Machine-learning estimates, not calculations

With ML-r2SCAN+rVV10, we obtain for a VB2(10-12)/BiCuS2(001) stack (remark: this method failed a lab check: work of separation) a work of separation of 2.77 J/m².
With ML-r2SCAN+rVV10, we obtain for R-3m LaCuO2(11-20) on Pnma MgB4(001) a work of separation of 1.25 J/m².
Calculations on a TiTe2(0001)/TaSe3(001) stack with ML-r2SCAN+rVV10 yield a work of separation of 0.27 J/m².
Calculations on an IrO2(100)/NiSb2(010) stack with ML-r2SCAN+rVV10 yield a work of separation of 1.73 J/m².
With ML-r2SCAN+rVV10, we obtain for Fm-3m Pb(100) on R-3 Mo3Te4(10-11) a work of separation of 0.77 J/m².
Calculations on a LaB6(111)/K2SO4(100) stack with ML-r2SCAN+rVV10 (remark: this method failed a lab check: work of separation) yield a work of separation of 0.62 J/m².
With ML-r2SCAN+rVV10, we obtain for a LaCuO3(01-12)/Cu2ZnSiTe4(001) stack (remark: this method failed a lab check: work of separation) a work of separation of 1.12 J/m².
With ML-r2SCAN+rVV10, we obtain for a Hf2S(0001)/K2O(111) stack (remark: this method failed a lab check: work of separation) a work of separation of 0.74 J/m².
Calculations on a ZrH2(101)/NbB(111) stack with ML-r2SCAN+rVV10 yield a work of separation of 3.29 J/m².
Calculations on a SrPd5(0001)/PtTe(0001) stack with ML-r2SCAN+rVV10 yield a work of separation of 1.97 J/m².
With ML-r2SCAN+rVV10, we obtain for a Pd4S(100)/TbMg(110) stack a work of separation of 3.76 J/m².
With ML-r2SCAN+rVV10, we obtain for P-6m2 MoC(10-10) on P63mc MoN(11-20) a work of separation of 4.08 J/m².
Calculations on a LiF(100)/AgScO2(01-12) stack with ML-r2SCAN+rVV10 yield a work of separation of 0.62 J/m².
Calculations on a ZrRh3(100)/Pt2Si3(0001) stack with ML-r2SCAN+rVV10 yield a work of separation of 4.71 J/m².
With ML-r2SCAN+rVV10, we obtain for the CuAu(101)/TiO2(110) (rutile type) interface (remark: this method failed a lab check: a work of adhesion's change between two substrates) a work of separation of 0.98 J/m².
With ML-r2SCAN+rVV10, we obtain for a ZnSiAs2(110)/GaAs(100) stack a work of separation of 1.2 J/m².